Learned estimates of DFT results for materials that may not exist (not calculations).

Formula	Space group	Method	Elastic constant C66 [GPa]
Ba2YZn2Si3PtRh	Cm	ML-r²SCAN	32.3
Ge₃Ni₄SnY₂	P-4m2	ML-r²SCAN	43.0